formula & theory & remark & static dielectric constant \\
\hline
amorphous Si61Ti26Hf13 oxynitride with 37% N & ML-DFT-r2SCAN & a learned potential made the glass & 11.4 \\
amorphous Hf55Ti45 oxide & ML-DFT-r2SCAN & a learned potential made the glass & 23.2 \\